Values estimated by a neural network for possibly hypothetical materials (not first-principles results).

We ran ML-HSE on Se vacancy in Y4Si2O7Se3 [I41/amd] (remark: further charges may be stable) and found that its (+1/0) defect level above the top of the valence band is 2.99 eV.
When a La dopant on a Zr site in Zr₂Ca₃O₇ [No. 139] is calculated with ML-DD-RSH-CAM (remark: further charges may be stable), the (+1/0) defect level above the top of the valence band is 1.68 eV.
We ran ML-r2SCAN with HSE06 band edges on an O self-interstitial in Tl₁₄SiMo₇O₃₁ [No. 69] (remark: further charges may be stable) and found that its (+1/0) defect level above the top of the valence band is 0.58 eV.
When Li in an interstitial position in Ti₂In₂O₇ [No. 12] is calculated with ML-DD-RSH-CAM (remark: further charges may be stable), the (+1/0) defect level above the top of the valence band is 5.27 eV.
When a H dopant on an O site in AlSiO₃ [No. 162] is calculated with ML-r2SCAN with HSE06 band edges (remark: further charges may be stable), the (+1/0) defect level above the top of the valence band is 3.66 eV.
When an As dopant on a Se site in Mg₂P₂Se₆ [No. 148] is calculated with ML-HSE (remark: further charges may be stable), the (+1/0) defect level above the top of the valence band is 0.47 eV.
When a Ba dopant on a Na site in AlSr₂NaP₃ [No. 12] is calculated with ML-r2SCAN with HSE06 band edges (remark: further charges may be stable), the (+1/0) defect level above the top of the valence band is 1.27 eV.
When H in an interstitial position in Ag₂W₂O₇ (silver ditungstate) [No. 2] is calculated with ML-DD-RSH-CAM (remark: further charges may be stable), the (+1/0) defect level above the top of the valence band is 2.85 eV.
When a Zn self-interstitial in ZnBa₅O₆ [No. 12] is calculated with ML-HSE (remark: further charges may be stable), the (+1/0) defect level above the top of the valence band is 2.90 eV.
We ran ML-r2SCAN with HSE06 band edges on a Cl dopant on an O site in Ca₂GeB₂O₇ [No. 113] (remark: further charges may be stable) and found that its (+1/0) defect level above the top of the valence band is 4.77 eV.
When a Mo dopant on a vanadium site in V₃AlO₉ [No. 15] is calculated with ML-r2SCAN with HSE06 band edges (remark: further charges may be stable), the (+1/0) defect level above the top of the valence band is 3.07 eV.
We ran ML-HSE on a Pb dopant on a Tl site in AgTlTe [No. 62] (remark: further charges may be stable) and found that its (+1/0) defect level above the top of the valence band is 1.11 eV.
When a Sb dopant on a Se site in RhPSe [No. 198] is calculated with ML-HSE (remark: further charges may be stable), the (+1/0) defect level above the top of the valence band is 0.13 eV.
We ran ML-HSE on a F dopant on an O site in LaTaO₄ (lanthanum tantalate) [No. 14] (remark: further charges may be stable) and found that its (+1/0) defect level above the top of the valence band is 4.80 eV.
We ran ML-r2SCAN+rVV10 with HSE06 band edges on a Gd dopant on a Hg site in Cd₂HgS₃ [No. 9] (remark: further charges may be stable; 4f levels left out) and found that its (+1/0) defect level above the top of the valence band is 1.49 eV.
When H in an interstitial position in Sb₂Te₂S [No. 166] is calculated with ML-r2SCAN+rVV10 with HSE06 band edges (remark: further charges may be stable), the (+1/0) defect level above the top of the valence band is 0.40 eV.
When Li in an interstitial position in Cr₂Ni₃O₈ [No. 20] is calculated with ML-r2SCAN with HSE06 band edges (remark: further charges may be stable), the (+1/0) defect level above the top of the valence band is 1.55 eV.
We ran ML-r2SCAN with HSE06 band edges on a Dy dopant on a Zn site in Sn₂ZnAl₃MgP₇ [No. 82] (remark: further charges may be stable; 4f levels left out) and found that its (+1/0) defect level above the top of the valence band is 2.06 eV.
We ran ML-HSE on a vanadium dopant on a Te site in Cd₂HgTe₃ [No. 36] (remark: further charges may be stable) and found that its (+1/0) defect level above the top of the valence band is 0.40 eV.
When a Nb dopant on a Ti site in Ti₄Ba₂O₉F₂ [No. 12] is calculated with ML-HSE (remark: further charges may be stable), the (+1/0) defect level above the top of the valence band is 3.75 eV.
We ran ML-HSE on Cl on O's site in YScO3 [Pnma] (remark: further charges may be stable) and found that its (+1/0) defect level above the top of the valence band is 5.59 eV.
When Sn on In's site in SrIn2S4 [Fddd] is calculated with ML-HSE (remark: further charges may be stable), the (+1/0) defect level above the top of the valence band is 2.50 eV.
We ran ML-r2SCAN with HSE06 band edges on a Eu dopant on a Cd site in CdCu₂SiTeSe₃ [No. 8] (remark: further charges may be stable) and found that its (+1/0) defect level above the top of the valence band is 0.32 eV.
We ran ML-HSE on an Al dopant on a Zn site in Zn₂TeSe [No. 8] (remark: further charges may be stable) and found that its (+1/0) defect level above the top of the valence band is 2.08 eV.